Surrogate-model predictions

Calculations on interstitial Li beside F substituting for O in monoclinic HfO2 in P21/c with ML-predicted HSE06 yield a binding energy (positive if they attract) (between neutral defects) of 0.73 eV.